Within ML-r²SCAN, intermetallic TiPt2Ga2 [Pmmn, orthorhombic] is found to have a CIELAB lightness of 77.3.

Within ML-r²SCAN, Ca3SnGe6Pd3 [Cm, monoclinic] is found to have a CIELAB lightness of 77.5.

Within ML-r²SCAN, intermetallic PrMnRh4Ga2 [P4/mmm, tetragonal] is found to have a CIELAB lightness of 77.6.

Zr4AsSe3 [I4/mmm, tetragonal] was studied in ML-r²SCAN, where its CIELAB lightness equals 76.1.

Within ML-r²SCAN, strontium hafnium titanium phosphide (Sr2HfTiP4) [P2/m, monoclinic] is found to have a CIELAB lightness of 67.5.

Within ML-r²SCAN, intermetallic Pd4AuSn [C2/m, monoclinic] is found to have a CIELAB lightness of 80.9.

BiPd2Te3 [Cm] was studied in ML-r²SCAN, where its CIELAB lightness equals 84.0.

LaMg2Zn2 [I4/mmm] was studied in ML-r²SCAN, where its CIELAB lightness equals 83.2.